Estimates, from a fitted model

# ML-estimated formation enthalpy [eV/atom]; ML-estimated shear modulus [GPa]; ML-estimated average atomic volume [Å³]; ML-estimated thermal conductivity k [W/(m K)]; ML-estimated bulk modulus B [GPa]
Cs4EuI6 = -1.8 5.9 51.4 0.61 11.8
BaCl2O6 (#15) = -0.9 11.0 16.21 1.59 27.1
Ba3TiRuO7 = -2.8 54 14.78 1.42 114
W0.85Mo0.15N0.98 = -0.32 180 10.19 24.6 390
Mn5Se3S2 = -0.9 18.4 22.2 2.59 52
PdAu2 = -0.09 39.2 16.12 202 174
ScNi3 = -0.43 66 12.80 26.9 150
ZrCu2 = -0.17 43.6 15.29 21.8 123
Hf4As3 = -1.0 69 18.88 5.2 139
Ho2HfO5 = -3.9 73 14.04 4.36 150
CsC3 = 0.11 8.8 24.5 4.91 22.1
LuCu3 (#221) = -0.22 38.2 15.41 52 101
Ca0.57Ti0.43N = -1.5 57 13.73 6.0 116
MgSiF6 = -3.7 41.0 11.46 6.6 26.4
Dy4Zr6Ti3Mn4O32 = -3.3 83 11.39 1.75 178
TbIO = -3.0 24.4 24.0 2.86 40.7
B3PO6 = -2.4 23.1 11.49 7.3 29.3
LiH14N3O15 = -0.79 8.4 9.26 1.17 17.0
HfN2 = -1.3 191 9.93 23.6 314
Sr3N2 = -0.70 27.1 22.8 2.41 61
Mg3Nb2Fe4Se6O24 = -1.8 39.3 13.07 2.13 67
PdCl4 = -0.41 7.8 24.2 3.26 15.7
P63/mcm Sr5Bi3 = -1.0 19.5 37.7 1.03 32.8
RbH2ClO = -1.5 7.6 18.12 1.01 15.4
YbP3 = -0.80 40.6 18.61 3.58 78
SmFe0.98Mn0.02O2.982 = -2.8 82 11.61 4.89 182
PbMnO3 = -1.6 54 12.13 2.26 91
CeSi3 = -0.54 61 18.33 18.0 93
RbSmZnTe3 = -1.2 13.0 34.8 0.87 21.5
MgLa2O4 = -3.5 74 13.77 3.31 128
FeS1.197O0.133 = -0.62 25.0 16.97 3.91 53
SiRh3 = -0.55 93 13.26 13.6 251